Formula	Symmetry	Theory	Intrinsic resistivity at 300 K [μΩ·cm]
Mg2Pd	Fd-3m	ML-r2SCAN	18
Yb3B4O	R-3m	ML-PBEsol	33
LaTeS	Cmcm	ML-r2SCAN	33
LaTi4N3	Cm	ML-PBEsol	59
SrSn	Cmcm	ML-r2SCAN	47
LiBaNi2H6	Fm-3m	ML-PBEsol	5
TiCu6Zn5	Cmmm	ML-PBEsol+SOC	25
SrLa7Ni2Ag2	P4/nmm	ML-r2SCAN	132
titanium trialuminide	Pm-3m	ML-r2SCAN	10
Zr5Pb3S	P63/mcm	ML-r2SCAN	74
PtBe3	I4/mmm	ML-r2SCAN	12
TmZnSn2	P4/nmm	ML-r2SCAN	27